{"compound": "Ba₃Cu", "space_group": "P4/mmm", "method": "ML-PBEsol + SOC", "electrical resistivity at 300 K [uOhm cm]": 64}
{"compound": "TiNi₄Ir", "space_group": "C2/m", "method": "ML-DFT-PBEsol", "electrical resistivity at 300 K [uOhm cm]": 19.9}
{"compound": "Ni3GaTe2", "space_group": "R3m", "method": "ML-DFT-r2SCAN", "electrical resistivity at 300 K [uOhm cm]": 20.8}
{"compound": "Sc₂Ti₂N₃", "space_group": "C2/m", "method": "ML-DFT-r2SCAN", "electrical resistivity at 300 K [uOhm cm]": 40.4}
{"compound": "Ba₈In₂Bi", "space_group": "C2/m", "method": "ML-DFT-r2SCAN", "electrical resistivity at 300 K [uOhm cm]": 187}
{"compound": "YIr₃Al₂", "space_group": "P6/mmm", "method": "ML-PBEsol + SOC", "electrical resistivity at 300 K [uOhm cm]": 26.3}
{"compound": "Sc₃HgO", "space_group": "Pm3̄m", "method": "ML-DFT-r2SCAN", "electrical resistivity at 300 K [uOhm cm]": 23.7}
{"compound": "MgIn6SbO12", "space_group": "R-3", "method": "ML-DFT-r2SCAN", "electrical resistivity at 300 K [uOhm cm]": 24.4}